Surrogate-model predictions

With ML-estimated r2SCAN, we obtain for W interstitial with charge +6 in SiC (F-43m) (3C) a rate-limiting migration barrier of 3.62 eV.
Calculations on Be migration by the interstitial mechanism in Si2N2O (Cmc21) (orthorhombic, charge 0) with ML-predicted HSE06 yield a rate-limiting migration barrier of 1.53 eV.
Calculations on substitutional F on the Te sublattice diffusing with a Te vacancy carrying total charge +3 in CdTe (F-43m) (zinc-blende) with ML-HSE06 yield a kinetic barrier to long-range diffusion of 1.14 eV.
With surrogate r2SCAN, we obtain for Pt(i)^+1 in CaF2 (fluorite-type) a diffusion barrier of 1.62 eV.
With ML-r2SCAN, we obtain for Re(Zn) diffusing via V(Zn) [+1] in zinc-blende ZnS a kinetic barrier to long-range diffusion of 2.04 eV.
With ML-estimated r2SCAN, we obtain for the +3 state of Sb interstitial in zinc-blende GaP a hopping barrier for long-range diffusion of 1.59 eV.
With ML-estimated r2SCAN, we obtain for C_O with a neighbouring V_O in charge state -2 in β-Ga2O3 a rate-limiting migration barrier of 3.59 eV.
Calculations on Ta hopping via vacancies in AlN (P63mc) (wurtzite, on Al's site, paired with a vacancy of Al, charge -1) with ML-HSE06 yield a migration enthalpy of 2.87 eV.
With estimated r2SCAN, we obtain for Pd migration by the interstitial mechanism in ZrO2 (P42/nmc) (tetragonal, charge 0) a migration energy of 1.32 eV.
With estimated r2SCAN, we obtain for mobile interstitial B carrying total charge -1 in GaSb (zinc-blende) an energy barrier for diffusion (excluding formation) of 0.71 eV.
Calculations on migration of interstitial Cr in MgO (Fm-3m) (rock-salt, charge 0) with ML-predicted r2SCAN yield a long-range migration barrier of 0.36 eV.
Calculations on P on the O site paired with a O vacancy in the +1 charge state in La2O3 (hexagonal) with ML-r2SCAN yield a diffusion barrier of 1.42 eV.
With estimated r²SCAN, we obtain for diffusion of interstitial vanadium in SnO₂ (#136) (rutile, q = +2) a migration barrier of 0.94 eV.
With ML-predicted r2SCAN, we obtain for diffusing Zn interstitials in the 0 charge state in ZrSiO4 (zircon-type) a rate-limiting migration barrier of 0.14 eV.
Calculations on interstitial N atoms with charge +2 in AlAs (F-43m) (zinc-blende) with surrogate HSE06 yield a migration barrier of 1.74 eV.
With estimated r2SCAN, we obtain for interstitial Br atoms in charge state -1 in silicon a hopping barrier for long-range diffusion of 1.14 eV.
Calculations on the Mn interstitial in the 0 charge state in ZnSe (zinc-blende) with estimated HSE06 yield an activation energy for migration of 0.46 eV.
Calculations on the +3 state of N(i) in polar orthorhombic HfO2 with ML-estimated r2SCAN yield a hopping barrier for long-range diffusion of 1.08 eV.
Calculations on mobile interstitial Ti [+3] in Si3N4 (P63/m) (β-phase) with surrogate HSE06 yield a hopping barrier for long-range diffusion of 0.62 eV.
Calculations on diffusing Mo interstitials carrying total charge +3 in anatase TiO2 with estimated r2SCAN yield a kinetic barrier to long-range diffusion of 1.57 eV.
With estimated HSE06, we obtain for the interstitial Bi atom with charge +1 in wurtzite BeO a diffusion barrier of 1.37 eV.
With ML-r2SCAN, we obtain for Pd(i) carrying total charge +1 in Al2O3 (R-3c) (corundum) a migration barrier of 1.9 eV.
With ML-estimated r2SCAN, we obtain for the +3 state of Bi interstitial in cuprite Cu2O a migration barrier of 0.81 eV.
With estimated HSE06, we obtain for the +3 state of vacancy-mediated Cl_O (V_O partner) in Y2O3 (bixbyite) a kinetic barrier to long-range diffusion of 1.5 eV.
Calculations on As interstitial [-1] in bulk 2H-WS2 with ML-estimated HSE06 yield a migration barrier of 0.9 eV.
Calculations on As substituting O and migrating via a O vacancy with charge -1 in tetragonal SrTiO3 with ML-estimated r2SCAN yield a migration barrier of 2.37 eV.
Calculations on the Ta interstitial carrying total charge +5 in HfZrO4 (ordered ferroelectric) with ML-r2SCAN yield a migration energy of 2.46 eV.
Calculations on interstitially diffusing Fe, q = +2 in rutile GeO2 with ML-estimated r2SCAN yield a migration barrier of 0.93 eV.
With estimated r2SCAN, we obtain for Mn migration by the interstitial mechanism in BAs (F-43m) (zinc-blende, charge +2) a kinetic barrier to long-range diffusion of 1.82 eV.
Calculations on substitutional Ca on the C sublattice diffusing with a C vacancy, q = -4 in C (diamond-cubic) with surrogate r2SCAN yield an activation energy for migration of 7.73 eV.
With ML-estimated r2SCAN, we obtain for the As_Zn-V_Zn pair [-1] in ZnO (P63mc) (wurtzite) a rate-limiting migration barrier of 1.68 eV.